the InGaAs (In content 62.5%)/In0.25Ga0.75As0.375P0.625 heterojunction, (001) orientation, at the in-plane lattice constant of AlAs was studied in ML-HSE06+SOC (remark: this method failed a lab check), where its electron barrier from the first layer into the second equals 0.58 eV.

the InAlP (In content 62.5%)/In0.25Al0.75As0.75P0.25 heterojunction, (001) orientation, at the in-plane lattice constant of GaAs was studied in ML-HSE06+SOC (remark: this method failed a lab check), where its electron barrier from the first layer into the second equals -0.11 eV.

Within ML-HSE06+SOC, GaAs/GaAs0.5625Sb0.4375 on In0.375Ga0.625As(001) (remark: this method failed a lab check) is found to have an electron barrier from the first layer into the second of 0.19 eV.

the MgS0.125Se0.0625Te0.8125/CdMgTe (Cd content 37.5%) heterojunction, (001) orientation, at the in-plane lattice constant of InAs was studied in ML-HSE06+SOC (remark: this method failed a lab check), where its electron barrier from the first layer into the second equals -0.20 eV.

Within ML-HSE06+SOC, the InAlP (In content 62.5%)/In0.0625Al0.75Ga0.1875Sb heterojunction, (001) orientation, at the in-plane lattice constant of InP (remark: this method failed a lab check) is found to have an electron barrier from the first layer into the second of 0.11 eV.

the SiGe (Ge content 12.5%)/Ge heterojunction, (110) orientation, at the in-plane lattice constant of GaAs was studied in ML-HSE06+SOC (remark: this method failed a lab check), where its electron barrier from the first layer into the second equals 0.39 eV.

Within ML-HSE06+SOC, the In0.875Ga0.125As0.625P0.375/InGaAs (In content 68.75%) heterojunction, (001) orientation, at the in-plane lattice constant of InP (remark: this method failed a lab check) is found to have an electron barrier from the first layer into the second of -0.13 eV.

In0.625Ga0.375As0.0625P0.9375/AlAs on GaAs(110) was studied in ML-HSE06+SOC (remark: this method failed a lab check), where its electron barrier from the first layer into the second equals 0.07 eV.